Properties predicted by machine learning for known or invented materials (not first-principles results):

ML-DFT-r2SCAN run on (Nd,Gd)O_x-inserted amorphous SiO2/HfO2 (inserted cations: 50% Nd, 50% Gd) (remark: a learned potential made the glass; this method failed a lab check; the HfO2 is largely crystalline) finished: threshold voltage shift ΔV_th = -0.525 V